{"compound": "hexagonal Ca2PdGa3", "space_group": "P63/mmc, No. 194", "method": "ML-DFT-r2SCAN", "V/N [A^3/atom]": 19}
{"compound": "hexagonal RbHgSn", "space_group": "P63/mmc, No. 194", "method": "ML-r2SCAN+rVV10", "V/N [A^3/atom]": 36}